All values below are estimates from a machine-learned model of what the named method would give, not calculations or measurements. Some random noise has been added.

Using surrogate HSE06, we find that the pair binding energy for substitutional O on the Ge site immediately neighbouring the Si_Ge substitutional defect in Ge (Fd-3m) (remark: all defects neutral) is about 0.50 eV.
The surrogate HSE06 data give the pair binding energy (energy of the isolated neutral defects minus that of the neutral pair) for a defect pair in GaP (F-43m) with a single Hf interstitial next to an extra Ru atom between lattice sites as 1.87 eV.
Question: For an extra vanadium atom between lattice sites at the interface between amorphous Y0.8Al0.2O1.5 and Si(001) (remark: an idealized interface; a learned potential made the glass), what is the best-site segregation energy (interface minus semiconductor interior) in surrogate r2SCAN? Answer: -0.3 eV.
The surrogate r2SCAN value of the minimum segregation energy (interface minus semiconductor interior, at the most favourable site) for interstitial Ag at an interface site in the PdSn3 (relaxed from COD 1536193)/SiGe(001) stack (remark: an idealized interface) is -2.4 eV.
For silicon containing an interstitial Pd atom attached to a monovacancy with one Mg substituted in its first shell (remark: all defects neutral), the surrogate HSE06 stepwise interstitial binding energy is 3.2 eV.
Turning to Ta(110) on rock salt-type MgO(001) with S at a coverage of 0.67 ML trapped beneath the film (remark: not checked against measurements), the surrogate r2SCAN relaxed work of separation amounts to about 0.5 J/m2.
With surrogate HSE06, the pairwise binding energy for the nearest-neighbour pair of substitutional Bi on the Si site and F occupying one Ge site in SiGe (remark: all defects neutral) is 2.08 eV.
